Machine-learning estimates, not calculations

{"compound": "bixbyite In2O3", "system": "vacancy-mediated niobium diffusion on the indium sublattice, charge state -1", "method": "ML-estimated r²SCAN", "migration barrier [eV]": 3.1}
{"compound": "wurtzite AlN", "system": "vacancy-mediated barium diffusion on the aluminum sublattice, charge state -4", "method": "ML-estimated r²SCAN", "migration barrier [eV]": 3.08}
{"compound": "polar orthorhombic HfO2", "system": "migration of the selenium interstitial, charge state 0", "method": "ML-HSE", "migration barrier [eV]": 1.03}
{"compound": "rutile TiO2", "system": "vacancy-mediated zinc diffusion on the titanium sublattice, charge state -4", "method": "ML-r²SCAN", "migration barrier [eV]": 1.72}
{"compound": "diamond-cubic Si", "system": "vacancy-mediated iron diffusion on the silicon sublattice, charge state 0", "method": "surrogate r²SCAN", "migration barrier [eV]": 1.3}
{"compound": "Ge", "space_group": "Fd-3m", "system": "Ta migration by the interstitial mechanism, diamond-cubic, charge +3", "method": "ML-r²SCAN", "migration barrier [eV]": 1.54}
{"compound": "3C-SiC", "system": "migration of the vanadium interstitial, charge state +4", "method": "ML-predicted r²SCAN", "migration barrier [eV]": 3}
{"compound": "AlAs", "space_group": "F-43m", "system": "vanadium migration by the interstitial mechanism, zinc-blende, charge +1", "method": "ML-r²SCAN", "migration barrier [eV]": 1.12}
{"compound": "rhombohedral YOF", "system": "migration of the lutetium interstitial, charge state +3", "method": "ML-estimated HSE", "migration barrier [eV]": 2.11}
{"compound": "bixbyite Sc2O3", "system": "migration of the sulfur interstitial, charge state -2", "method": "estimated HSE", "migration barrier [eV]": 1.89}
{"compound": "diamond-cubic C", "system": "vacancy-mediated chlorine diffusion on the carbon sublattice, charge state -1", "method": "ML-predicted r²SCAN", "migration barrier [eV]": 6.73}
{"compound": "GaP", "space_group": "F-43m", "system": "Co migration by the interstitial mechanism, zinc-blende, charge +1", "method": "estimated r²SCAN", "migration barrier [eV]": 0.66}
{"compound": "SrTiO3", "space_group": "I4/mcm", "system": "Te migration by the interstitial mechanism, tetragonal, charge +2", "method": "estimated HSE", "migration barrier [eV]": 1.22}
{"compound": "SnO2", "space_group": "P42/mnm", "system": "W migration by the interstitial mechanism, rutile, charge +2", "method": "surrogate r²SCAN", "migration barrier [eV]": 1.38}
{"compound": "ZnTe", "space_group": "F-43m", "system": "Zr migration by the interstitial mechanism, zinc-blende, charge 0", "method": "ML-r²SCAN", "migration barrier [eV]": 1.39}
{"compound": "cuprite Cu2O", "system": "migration of the calcium interstitial, charge state +2", "method": "estimated r²SCAN", "migration barrier [eV]": 0.33}
{"compound": "rhombohedral LiTaO3", "system": "migration of the antimony interstitial, charge state +5", "method": "ML-r²SCAN", "migration barrier [eV]": 3.49}
{"compound": "tetragonal ZrO2", "system": "vacancy-mediated silicon diffusion on the zirconium sublattice, charge state -4", "method": "ML-r²SCAN", "migration barrier [eV]": 3.5}
{"compound": "rock-salt TaC", "system": "vacancy-mediated gold diffusion on the carbon sublattice", "method": "ML-predicted r²SCAN", "migration barrier [eV]": 5.54}
{"compound": "orthorhombic Si2N2O", "system": "migration of the fluorine interstitial, charge state +1", "method": "estimated HSE", "migration barrier [eV]": 1.85}
{"compound": "BAs", "space_group": "F-43m", "system": "Ca migration by the vacancy mechanism, zinc-blende, on B's site, paired with a vacancy of B, charge +2", "method": "ML-estimated r²SCAN", "migration barrier [eV]": 3.6}
{"compound": "Al2O3", "space_group": "R-3c", "system": "Cr migration by the interstitial mechanism, corundum, charge +2", "method": "ML-r²SCAN", "migration barrier [eV]": 3.87}
{"compound": "CdTe", "space_group": "F-43m", "system": "W migration by the interstitial mechanism, zinc-blende, charge +3", "method": "ML-estimated r²SCAN", "migration barrier [eV]": 1.19}
{"compound": "Y2O3", "space_group": "Ia-3", "system": "S migration by the interstitial mechanism, bixbyite, charge 0", "method": "ML-HSE", "migration barrier [eV]": 1.27}